Estimates, from a fitted model

# ML-estimated Debye temperature [K]; ML-estimated hardness [GPa]
Ag1 Sb1 Se1 = 151, 1.2
NdZnGe = 320, 3.5
Cu4AlSn = 341, 5.0
Pb0.22Ge0.78Se0.3Te0.7 = 181, 1.1
TiCoSb0.82Sn0.18 = 409, 7.6
LaSr0.11Ba0.89NiO4 = 352, 6.9
In1 Sm2 Zn5 = 290, 3.5
Cu12Ga4S13 = 298, 2.2